Rough figures, taken from calculations and perturbed at random

{"compound": "monoclinic HfO2", "system": "substitutional sulfur on the oxygen sublattice next to a Ti_Hf substitution", "method": "approximate HSE06", "pair binding energy at total charge -1 [eV]": 0.34}
{"compound": "diamond cubic Si", "system": "first-neighbour pair formed by Se at a site normally held by Si and a single Se atom replacing Si", "method": "approximate HSE06", "reaction energy gain for Se_Si(0) + Se_Si(0) → Se_Si–Se_Si(0) [eV]": 1.95}